Task: estimate the ML-DFT (r2SCAN) result for Na5In2Ir2Pt2Au5 [P-62m, No. 189].
Answer: estimated VBM–CBM gap 0.00 eV

Task: estimate the ML-r2SCAN+rVV10 result for AgSiTe2 [Pc, No. 7].
Answer: enthalpy of formation -0.06 eV/atom

Q: What does ML-r2SCAN with HSE06 band edges give for Fe incorporated on the Pb sublattice in strontium lead sulfide Sr2PbS3 [Fdd2, No. 43] (remark: further charges may be stable)?
A: The (+1/0) defect level above the top of the valence band is 0.77 eV.

Task: estimate the ML-r2SCAN+U result for the dysprosium erbium oxide Dy2Er2O7 [C2/c, No. 15].
Answer: average electron effective mass 1.50 m0

Task: estimate the ML-r2SCAN with HSE06's shift result for melt-quenched amorphous Al2O3–SiO2–ZrO2 (44.9 mol% Al2O3, 37.7 mol% SiO2, 17.4 mol% ZrO2) (remark: a learned potential made the glass; this method failed a lab check).
Answer: estimated Tauc band gap 5.70 eV

Q: What does ML-r2SCAN+rVV10 give for a film of NbSi2(10-10) [P6_222] on CsCl(110) [Pm-3m] (remark: this method failed a lab check)?
A: The work of separation W_sep is 0.70 J/m^2.

Task: estimate the ML-DFT (r2SCAN) result for the titanium tantalum vanadium carbide TiTa14V3C9 [P3, No. 143].
Answer: estimated VBM–CBM gap 0.00 eV

Q: What does ML-r2SCAN+rVV10 give for Li2CsAsBr6 [R-3]?
A: The enthalpy of formation is -1.27 eV/atom.